Machine-learning estimates, not calculations

| Formula | Symmetry | Case | Functional | Remark | Result |
|---|---|---|---|---|---|
| HfZrO4 | Pc | Y_Hf substitutional defect in the first coordination shell of one Sc atom in place of a host Hf atom, an ordered alloy | ML-HSE06 | shallow levels aren't counted | +2/+1 charge-state transition energy above the VBM 0.42 eV |
| baddeleyite-type HfO2 | - | nearest-neighbour pair of the As_O substitutional defect and In substituting for Hf | surrogate HSE06 | shallow levels aren't counted | energy of the +2/+1 transition above the valence band top 2.43 eV |